{"formula": "amorphous P71Fe11B10Hf8", "xc": "ML-DFT-r2SCAN", "remark": "a learned potential made the glass", "energy of formation ΔEf [eV/atom]": -0.3}
{"formula": "amorphous Fe72Al14Lu10Pb4 oxide", "xc": "ML-r2SCAN+rVV10", "remark": "a learned potential made the glass", "energy of formation ΔEf [eV/atom]": -2.4}
{"formula": "amorphous Sb25Ge23Se33Ba19", "xc": "ML-r2SCAN+rVV10", "remark": "a learned potential made the glass", "energy of formation ΔEf [eV/atom]": -0.6}
{"formula": "amorphous Nb34Te55S11", "xc": "ML-r2SCAN+rVV10", "remark": "a learned potential made the glass", "energy of formation ΔEf [eV/atom]": -0.4}
{"formula": "amorphous Ta71Si29 oxide", "xc": "ML-r2SCAN+rVV10", "remark": "a learned potential made the glass", "energy of formation ΔEf [eV/atom]": -3.0}
{"formula": "amorphous C95W5 (2.588 g/cm3)", "xc": "ML-r2SCAN+rVV10", "remark": "a learned potential made the glass", "energy of formation ΔEf [eV/atom]": 0.6}
{"formula": "amorphous Fe41Co29N17Zr13", "xc": "ML-DFT-r2SCAN", "remark": "a learned potential made the glass", "energy of formation ΔEf [eV/atom]": -0.2}
{"formula": "amorphous Nb41Zn25Mg22Al12 oxide", "xc": "ML-r2SCAN+rVV10", "remark": "a learned potential made the glass", "energy of formation ΔEf [eV/atom]": -2.7}